Estimated by a model fitted to DFT

We ran ML-r2SCAN+rVV10 on a trigonal Ti3O(0001)/rhombohedral Ca2PI(0001) stack (remark: this method failed a lab check: work of separation) and found that its W_sep is 0.82 J/m2. When an orthorhombic Ba3GeO(010)/hexagonal MgTe(11-20) stack is calculated with ML-r2SCAN+rVV10, the W_sep is 0.87 J/m2.